Estimates, from a fitted model

For each compound: ML-estimated ΔH_f [eV/atom]; ML-estimated bulk modulus [GPa]; ML-estimated melting temperature [K]; ML-estimated thermal conductivity κ [W m⁻¹ K⁻¹]
Cd11 Mn2: 0.04 57 760 22.7
Al3 F14 K5: -3.60 32 1000 2.70
Cs2 I6 Rb1 Sc1: -1.66 11 920 0.448
Fe2 Ir1 O4: -1.34 190 1600 7.1
Al1 Sc1 Se3: -1.50 36 1500 2.32
Br4 Co1 K2: -1.48 14 740 1.00
As1 Cs2 F6 I1 O2: -2.13 15 590 0.55
In3 N2: -0.02 100 1200 12.1
Ag8 Se6 Si1: -0.23 48 1100 0.247
Sn1 Ti3: -0.38 110 1800 8.5
Ca1 O4 Y2: -3.74 120 2400 2.91
NaLi9O5: -2.00 76 1400 6.5
Na2 O2 Zn1: -1.64 62 1200 4.48
Nd0.5La0.5CoO2.985: -2.56 160 1900 3.36
Ga1 H2: 0.05 12 310 6.9
BaH4S2Cl2: -1.09 18 530 1.05